A machine-learned model estimated all of the following values to approximate the stated functional; they are not calculations or measurements. Some random noise has been added.

The ML-predicted HSE06 number for the total neutral-cluster binding energy of the BeGaV cluster in Si is 3.1 eV.
According to ML-predicted HSE06, the defect binding energy (pair and separate parts all uncharged, positive means bound) for the 1NN complex of substitutional Te on the O site with Br substituting for O in bixbyite Sc2O3 equals about 0.2 eV.
The ML-predicted r2SCAN relaxed work of adhesion for Cu(111) in contact with MoSi-ended A15-type Mo3Si(001) across an interface containing N at an areal density of 13.7 nm^-2 (remark: not checked against measurements) is 1.76 J/m².
In ML-predicted r2SCAN, the interface segregation energy associated with S at an interstitial site at the plane of contact between NiGa and SiGe(110) (remark: an idealized interface) is -2.64 eV.
Within ML-predicted HSE06, the defect-defect binding energy for a defect pair in SiGe with an interstitial Co atom next to Na occupying one Si site (remark: all defects neutral) comes to 2.0 eV.
Going by ML-predicted r2SCAN+rVV10, the relaxed adhesion energy (work per area to split the interface, minimized over which surface keeps the impurity) for W(110) on Co-ended FeSi-type CoSi(111) with a sheet density of 3.0e14 Cl atoms per cm² between them (remark: this method has passed no lab check, and failed one on pairs that react) should be 2.0 J/m².
For the Y2Au/Ge(001) interface with one B atom in place of a host Ge atom (remark: an idealized interface), the ML-predicted r2SCAN segregation energy (dopant energy at the best interface site minus that inside the semiconductor) is -0.8 eV.
Note on a film of NiAl(110) on VSi-ended V3Si(001) (A15 structure) with a sheet density of 5.4e14 N atoms per cm² at the interface (remark: this method has passed no lab check, and failed one on pairs that react): interfacial work of separation with ML-predicted r2SCAN+rVV10 is about 2.8 J/m².
Based on ML-predicted r2SCAN, the segregation energy (final minus initial energy as the dopant leaves the semiconductor interior for the best interface site) for one Zr atom in an interstitial position at the plane of contact between Zr6FeAl2 and Si(001) (remark: an idealized interface) is estimated at -2.5 eV.
For the H_P substitutional defect and an extra Sc atom between lattice sites in adjacent positions in the zinc-blende InP lattice, ML-predicted HSE06 gives the binding energy (separated minus paired, all defects neutral) as 1.4 eV.
When substitutional Zn on the Si site with S at an interstitial site as its nearest neighbour in SiGe, ordered as zinc blende (the real alloy is random) is treated with ML-predicted HSE06, the pairing energy (isolated neutral defects minus neutral pair, positive if bound) is 1.0 eV.
